A fitted model's guesses for materials that may not exist (not calculations):

formula	symmetry	theory	result
O9 Ta3 Y1	P21/m, #11	ML-r2SCAN	minimum lattice thermal conductivity 1.3 W/(m K)
V2RhC	P63/mmc	ML-r2SCAN	imaginary part of the interband dielectric function at 1 eV 56